Surrogate-model predictions

β-gallia, B(Ga)-Li(Ga) associate
functional: ML-hybrid DFT (HSE06)
binding energy (> 0 is attractive) for neutral pair from neutral constituents: 0.6 eV

zinc monoxide (ZnO), Ag(Zn)-As(O) associate
functional: ML-predicted hybrid DFT (HSE06)
binding energy (> 0 is attractive) for EF at the VBM: 2.61 eV

orthorhombic hafnium dioxide (HfO₂) (Pca2₁, orthorhombic), Al(Hf)-Nᵢ associate
functional: estimated hybrid DFT (HSE06)
binding energy (> 0 is attractive) for Al(Hf)[1-] + Nᵢ[3+] -> (Al(Hf)–Nᵢ)[2+]: 2.36 eV

β-trisilicon tetranitride (P6₃/m, hexagonal), Al(Si)-Oᵢ associate
functional: surrogate hybrid DFT (HSE06)
binding energy (> 0 is attractive) for Al(Si)[0] + Oᵢ[0] -> (Al(Si)–Oᵢ)[0]: 0.73 eV

bulk 2H-tungsten(IV) sulfide, P interstitial migration, net charge 0
functional: estimated DFT (r2SCAN)
migration barrier: 0.94 eV

α-aluminium oxide, Feᵢ-Hᵢ associate
functional: estimated hybrid DFT (HSE06)
binding energy (> 0 is attractive) for Feᵢ[1+] + Hᵢ[1-] -> (Feᵢ–Hᵢ)[0]: 1.56 eV

rhombohedral lanthanum aluminum oxide, C(O)-Nb(Al) associate
functional: ML-estimated hybrid DFT (HSE06)
binding energy (> 0 is attractive) for C(O)[2+] + Nb(Al)[2+] -> (C(O)–Nb(Al))[4+]: -0.05 eV

molybdenite (molybdenum(IV) sulfide) (P6₃/mmc, hexagonal), Nb(Mo)-V(S) associate
functional: surrogate hybrid DFT (HSE06)
binding energy (> 0 is attractive) for Nb(Mo)[1-] + V(S)[1-] -> (Nb(Mo)–V(S))[2-]: -0.51 eV